Estimates, from a fitted model

For each compound: ML-estimated bandgap [electron-volts]; ML-estimated thermal conductivity [W/(m K)]
Sr2MgIrO6 = 1.02, 4.31
Ga0.7Sb1.3Te0.15 = 0.67, 2.40
Cs1.6In0.4AgBr3 = 3.11, 0.259
Ag5LaCa2S6 = 2.02, 0.53
Cs4Eu3Fe3Ag3Te11 = 0.91, 0.63
Hg2Al2Te2Se3 = 1.72, 0.70
CsAg5S3 = 1.26, 0.228
TbKSe2 = 3.02, 2.67
Ir2Mn3Mg3Se6S4 = 1.15, 1.80
FeGa2.71Al0.29 = 0.39, 6.0
Li4SiS4 = 4.32, 2.84
LiTlSe2 = 1.41, 1.42
Bi2FeI2O11 = 2.21, 1.85
NaTb2Ag3O5 = 2.91, 2.30
Mn1.81Co0.19SiO4 = 4.63, 3.02
Li2GeSeO6 = 4.89, 4.00
Er(AlS2)3 = 3.05, 1.53
KTbO2 = 5.42, 4.68
Cd2Bi0.97Ru0.03VO6 = 2.65, 1.46
AgIn0.99Sn0.01O2 = 2.61, 6.7
MgCu0.5Mn0.5ZnNiTi4O12 = 2.15, 2.78
LuScO3 = 5.90, 3.33
Al0.64In0.0325La0.0975Ga0.23N = 4.16, 5.3
KLuN0.1O8S2.9 = 4.95, 1.96
W2TaRbO9 = 3.49, 1.91
Al2Te0.3O2.7 = 4.84, 7.7
TbMg0.15Nb0.85O4 = 4.42, 2.16
PtZnBa6SO12 = 2.64, 1.09
ZrSe1.75S0.25 = 1.09, 4.06
Sr0.99Cr0.01Ta2P2O11 = 3.92, 2.44
SrGeAs2 = 0.99, 2.73
Y2Bi2Se5 = 0.54, 2.55